MgZrMn2Ga2 in P4mm | ML-DFT-r2SCAN | shear elastic modulus 50 GPa